Machine-learning estimates, not calculations

Crystal & Method & Remark & Result \\
\hline
rock-salt thorium monophosphide (100) grown on rutile cobalt(II) fluoride (101) & surrogate r2SCAN+rVV10 & this method failed a lab check: work of separation & separation work 1.2 J m⁻² \\
hexagonal tantalum diboride (10$\bar{1}$2) grown on cubic aluminum phosphide (110) & surrogate r2SCAN+rVV10 & this method failed a lab check: work of separation & separation work 2.1 J m⁻² \\
R-3m Y2C(10-14) on Pm-3m NbRh3(110) & surrogate r2SCAN+rVV10 & - & separation work 4 J m⁻² \\
cubic scandium monoselenide (100) grown on tetragonal iron platinum (100) & surrogate r2SCAN+rVV10 & - & separation work 2.4 J m⁻² \\
rock-salt terbium arsenide (100) grown on hexagonal Al$_{5}$C$_{3}$N(0001) & surrogate r2SCAN+rVV10 & this method failed a lab check: work of separation & separation work 0.7 J m⁻² \\
P63/mcm Hf5Ge3(10-10) on Pnma PtSi(101) & surrogate r2SCAN+rVV10 & - & separation work 3.8 J m⁻² \\
hexagonal nickel arsenide (10$\bar{1}$0) grown on fcc rhodium(110) & surrogate r2SCAN+rVV10 & - & separation work 3.5 J m⁻² \\
hexagonal beryllium(10$\bar{1}$0) grown on orthorhombic tin monosulfide (100) & surrogate r2SCAN+rVV10 & this method failed a lab check: work of separation & separation work 0.8 J m⁻² \\
tetragonal Zr$_{2}$Ni(211) grown on hexagonal Nb$_{2}$AlC(0001) & surrogate r2SCAN+rVV10 & - & separation work 4.3 J m⁻² \\
orthorhombic BaSiN$_{2}$(010) grown on orthorhombic germanium selenide (001) & surrogate r2SCAN+rVV10 & - & separation work 0.4 J m⁻² \\
bcc potassium(100) grown on trigonal CaCd$_{2}$As$_{2}$(0001) & surrogate r2SCAN+rVV10 & this method failed a lab check: work of separation & separation work 0.7 J m⁻² \\
fcc nickel(111) grown on tetragonal strontium peroxide (001) & surrogate r2SCAN+rVV10 & this method failed a lab check: work of separation & separation work 3.2 J m⁻² \\
hexagonal tungsten mononitride (10$\bar{1}$0) grown on trigonal praseodymium oxyselenide (01$\bar{1}$1) & surrogate r2SCAN+rVV10 & this method failed a lab check: work of separation & separation work 0.9 J m⁻² \\
Pm-3m LaZn(100) on Immm Ti3B4(001) & surrogate r2SCAN+rVV10 & - & separation work 2.8 J m⁻² \\
tetragonal CuAu(101) grown on rhombohedral Ca$_{2}$AsI(10$\bar{1}$4) & surrogate r2SCAN+rVV10 & this method failed a lab check: work of separation & separation work 1.2 J m⁻² \\
D0a TaNi$_{3}$(001) grown on orthorhombic platinum monogermanide (101) & surrogate r2SCAN+rVV10 & - & separation work 3.6 J m⁻² \\
tetragonal trinickel phosphide (100) grown on cubic SrTl(100) & surrogate r2SCAN+rVV10 & - & separation work 2.3 J m⁻² \\
kagome CoSn(10$\bar{1}$0) grown on rhombohedral LaCuO$_{3}$(01$\bar{1}$2) & surrogate r2SCAN+rVV10 & - & separation work 3.7 J m⁻² \\
magnesium(0001) deposited on calcium tungstate (112) & surrogate r2SCAN+rVV10 & this method failed a lab check: a work of adhesion's change between two substrates & ideal work of separation (W$_{sep}$) 0.6 J m⁻² \\
palladium(001) deposited on aluminum phosphate (10$\bar{1}$2) & surrogate r2SCAN+rVV10 & this method failed a lab check: a work of adhesion's change between two substrates & ideal work of separation (W$_{sep}$) 0.8 J m⁻² \\
orthorhombic YCuS$_{2}$(100) grown on PbFCl-type lanthanum fluorosulfide (001) & surrogate r2SCAN+rVV10 & - & separation work 0.9 J m⁻² \\
C49 zirconium disilicide (010) grown on orthorhombic Ag$_{3}$Sn(100) & surrogate r2SCAN+rVV10 & - & separation work 2.1 J m⁻² \\
fluorite-type nickel disilicide (110) grown on tetragonal BST50(110) [perovskite (100)] & surrogate r2SCAN+rVV10 & this method failed a lab check: work of separation & separation work 1.1 J m⁻² \\
chromium(110) deposited on tungsten monoboride (110) & surrogate r2SCAN+rVV10 & this method has passed no lab check, and failed one on pairs that react & ideal work of separation (W$_{sep}$) 3.9 J m⁻² \\